1. C14H8Fe2Br6O (C2/c), vacancy on the Br sublattice: ML-r2SCAN+rVV10 with HSE06 band edges (remark: further charges may be stable) transition level above valence band (0/-1) 2.65 eV
2. CdAl4As4S (R3m), Al vacancy: ML-r2SCAN with HSE06 band edges (remark: further charges may be stable) transition level above valence band (+1/0) 0.61 eV
3. Nb2Hf7N6Te3 (Pmmm): ML-r2SCAN energy of formation -1.40 eV/atom
4. Pr4TmLuI2O8 (Cmc21): ML-r2SCAN electronic permittivity 4.35